Formula, Space group, System, Method, Remark, Result
"non-crystalline Hf–B–O (20.5 at.% Hf, 15.4 at.% B and 64.1 at.% O)", -, -, ML-DFT-r2SCAN, a learned potential made the glass, static dielectric constant 12
CuTiReO6, C2/m, (10-1) surface, ML-r²SCAN+U+rVV10, -, surface energy 0.6 J/m2
monoclinic AgSn2As3(010) surface, Cc, -, ML-RPBE, -, work function 4.6 eV
"non-crystalline B–Si–O–N (20.2 at.% B, 19.4 at.% Si, 42.9 at.% O and 17.5 at.% N)", -, -, ML-DFT-r2SCAN, a learned potential made the glass, static dielectric constant 4.3